Surrogate-model predictions

| Formula | Functional | Remark | Interfacial work of separation [J m-2] |
|---|---|---|---|
| Fm-3m ZrB12(100) on I4/mmm In(001) | estimated r2SCAN+rVV10 | - | 2.03 |
| gallium arsenide (110) [F-43m] grown on rubidium oxide (110) [Fm-3m] | estimated r2SCAN+rVV10 | - | 0.48 |
| Mo3Te4(01-12) [R-3] grown on cadmium sulfide (110) [F-43m] | estimated r2SCAN+rVV10 | this method failed a lab check: work of separation | 0.37 |
| P4/mbm V3B2(201) on Fm-3m Ca(100) | estimated r2SCAN+rVV10 | - | 2.06 |